Estimated by a model fitted to DFT

{"formula": "Al2O3", "case": "+3 state of Au on interstitial sites, corundum", "xc": "ML-r2SCAN", "migration barrier [eV]": 2.69}
{"formula": "alpha-quartz GeO2", "sg": "P3121", "case": "first-neighbour pair formed by F on the O sublattice and C occupying one Ge site", "xc": "ML-estimated HSE06", "remark": "shallow levels aren't counted", "transition level below conduction band (0/-1) [eV]": 0.95}
{"formula": "rutile SnO2", "case": "interstitial Ni beside interstitial Cr", "xc": "ML-predicted HSE06", "remark": "shallow levels aren't counted", "energy of the +2/+1 transition above the valence band top [eV]": 2.28}
{"formula": "monoclinic HfO2", "case": "Cu_Hf-H_i complex", "xc": "estimated HSE06", "pair binding energy (Cu_Hf(-2) + H_i(+1) → Cu_Hf–H_i(-1)) [eV]": 1.33}
{"formula": "zinc-blende SiGe", "case": "complex of Ni substituting for Si and an extra, interstitial C atom, an ordered alloy", "xc": "ML-estimated HSE06", "energy released by the reaction Ni_Si(0) + C_i(+1) → Ni_Si–C_i(+1) [eV]": 0.97}
{"formula": "4H-SiC", "case": "Al_C-Sn_C pair", "xc": "ML-estimated HSE06", "binding energy of the complex formed via Al_C(+1) + Sn_C(+1) → Al_C–Sn_C(+2) [eV]": 0.99}
{"formula": "α-quartz SiO2", "case": "Te on O's site next to Zr on Si's site", "xc": "ML-predicted HSE06", "fixed-charge binding energy (q = +3) [eV]": 2.77}
{"formula": "monoclinic ZrO2", "case": "Sr_Zr-Co_i pair", "xc": "estimated HSE06", "remark": "shallow levels aren't counted", "+3/+1 charge-state transition energy above the VBM [eV]": 0.64}
{"formula": "C", "sg": "Fd-3m", "case": "mobile interstitial As in charge state +1, diamond-cubic", "xc": "ML-predicted r2SCAN", "kinetic barrier to long-range diffusion [eV]": 4.01}
{"formula": "Si", "case": "La substituting Si and migrating via a Si vacancy [+3], diamond-cubic", "xc": "estimated HSE06", "rate-limiting migration barrier [eV]": 2.76}
{"formula": "C-type Y2O3", "case": "Mg on Y's site next to a vacancy of Y", "xc": "estimated HSE06", "remark": "shallow levels aren't counted", "0/-1 charge-state transition energy above the VBM [eV]": 1.61}
{"formula": "Hf0.5Zr0.5O2 in hafnia's polar orthorhombic form, with Hf and Zr in alternate (001) planes", "case": "complex of substitutional Li on the Hf sublattice and W replacing a Hf atom", "xc": "surrogate HSE06", "remark": "shallow levels aren't counted", "energy of the +3/+2 transition above the valence band top [eV]": 0.3}